- Co3Fe on amorphous SiO2: ML-r²SCAN (remark: a learned potential made the glass) unrelaxed work of separation 1.12 J/m²